{"formula": "In0.0625Ga0.9375As/Hg0.5625Zn0.4375Se heterojunction, (110) orientation, at the in-plane lattice constant of MgS0.9375Te0.0625", "xc": "ML-HSE06 + SOC", "remark": "this method failed a lab check", "conduction band discontinuity ΔEc (positive if higher in Hg0.5625Zn0.4375Se) [eV]": -0.7}
{"formula": "Si0.4375Ge0.53125Sn0.03125/Si0.28125Ge0.71875 heterojunction, (001) orientation, at the in-plane lattice constant of Si0.40625Ge0.59375", "xc": "ML-HSE06 + SOC", "remark": "this method failed a lab check", "conduction band discontinuity ΔEc (positive if higher in Si0.28125Ge0.71875) [eV]": 0.1}